ML estimates for known or invented materials

Neutral V_{Cu} in Ca3CuRuO6 [P-1] (copper-rich environment) was studied in ML-r2SCAN meta-GGA, where its defect formation energy equals 0.81 eV.